Estimates, from a fitted model

The room-temperature ML-estimated shear modulus for Zr3GeC2 is approximately 120 gigapascals.

Bear in mind that Cs0.01Rb0.99Cd4In5Se12 has an ML-estimated bandgap of 1.7 electron volts.

Slide 4: La2FePO7 at a glance
ML-estimated thermal conductivity: 4.30 W/(m K)

In SrSe3, ML-estimated total thermal conductivity is 0.010 W/(cm K).

Just to confirm, the room-temperature ML-estimated static dielectric constant ε(0) of YRuNbO6 is 25.

CoSbTm has an ML-estimated thermal conductivity of approximately 0.55 W/(m K).

Assume the ML-estimated total thermal conductivity of AgMnP is 5.2 W/(m K).

The reference value for the ML-estimated elastic constant c11 of KHSeO4 is 49.4 gigapascals.

Just to confirm, the room-temperature ML-estimated formation enthalpy of YAl9Au3 is -0.39 eV/atom.

So the ML-estimated Debye temperature of cerium diphosphide is 368 K.

The ML-estimated band gap of Y0.92In0.08GaO3 lies near 4.90 eV.

entry: Ag9CrSe6 | ML-estimated thermal conductivity | 0.00194 W/(cm K)